Machine-learned estimates follow: all values approximate what the named method would give, and none is a calculation or measurement. Some random noise has been added.

Result for the Ru (hcp)/Ge(110) heterointerface hosting the C-on-Ge substitution (remark: an idealized interface), ML-estimated r²SCAN level, segregation energy (negative when the best interface site is more stable than a site inside the semiconductor): about -0.66 eV.
For a system consisting of an interstitial Nb atom at the interface between NiGa and SiGe(110) (remark: an idealized interface), the ML-estimated r²SCAN dopant segregation energy (positive if the dopant prefers the semiconductor interior to every interface site) is -2.0 eV.
For P on a host lattice site in the interfacial region of Pt2Ge (Fe2P type)/Si(100) (remark: an idealized interface), we find the ML-estimated r²SCAN energy of segregation (dopant at the optimal interface site minus dopant in the semiconductor) to be -0.9 eV.
[ML-estimated r²SCAN] The best-site segregation energy (interface minus semiconductor interior) for a single C interstitial placed at the Ti-on-Ge(110) interface (remark: an idealized interface) is -5.20 eV.
Note on the Au interstitial located at the Si(110)/EuSi2 boundary (remark: an idealized interface): segregation energy (final minus initial energy as the dopant leaves the semiconductor interior for the best interface site) with ML-estimated r²SCAN is about -3.2 eV.
For one Mo atom in an interstitial position at the Mo3Ge (A15)/Si(111) interface (remark: an idealized interface), the best-site segregation energy expected from ML-estimated r²SCAN is -2.8 eV.
The table lists the ML-estimated r²SCAN interfacial segregation energy (energy at the preferred interface site, taking the semiconductor interior as zero) for W at an interstitial site at the plane of contact between W and Ge(100) (remark: an idealized interface) as -3.1 eV.
The ML-estimated r²SCAN result for the interfacial segregation energy of an interface between PdSn (relaxed from COD 9008938) and Si(111) containing one Cu atom in an interstitial position (remark: an idealized interface) is -1.62 eV.
For the interface segregation energy (referenced to the dopant inside the semiconductor, negative if the best interface site attracts it) of one Be atom in place of a host Si atom at the buried interface of K-covered Si(111) (remark: an idealized interface), ML-estimated r²SCAN yields -1.3 eV.
At the ML-estimated r²SCAN level, the segregation energy (final minus initial energy as the dopant leaves the semiconductor interior for the best interface site) for a single vanadium interstitial at the interface between BaSi6 and Si(100) (remark: an idealized interface) is about -0.8 eV.
Note on Ga at a site normally held by Si at the Pt5Ga3 (relaxed from COD 1523253)/SiGe(110) interface (remark: an idealized interface): interface segregation energy with ML-estimated r²SCAN is about -0.6 eV.
The ML-estimated r²SCAN result for the segregation energy (final minus initial energy as the dopant leaves the semiconductor interior for the best interface site) of substitutional C at an interface site in the Zr5Pb3 (relaxed from COD 1522609)/Si(100) stack (remark: an idealized interface) is -0.5 eV.
ML-estimated r²SCAN dopant segregation energy for the HfGe/SiGe(100) interface with the Ti interstitial (remark: an idealized interface): -2.6 eV.
The ML-estimated r²SCAN data give the energy of segregation (dopant at the optimal interface site minus dopant in the semiconductor) for one Be atom in place of a host Si atom at the interface of SiGe3(001) with an overlayer of a-Ta0.8Zr0.2O2.4 (remark: an idealized interface; a learned potential made the glass) as about -0.98 eV.
For a system consisting of Mo at an interstitial site sitting between the W film and the Si(111) surface (remark: an idealized interface), the ML-estimated r²SCAN segregation energy (energy change on moving the dopant from inside the semiconductor to its most stable interface site) is -2.24 eV.
